Estimates, from a fitted model

Cl7KS15Zn18: ML-estimated transverse sound velocity = 2.3 km s⁻¹